At the ML-r²SCAN+rVV10 level, YAsSe (Pnma, no. 62) (at 300 K) shows a constant-volume heat capacity of 1.8 MJ/(m³ K).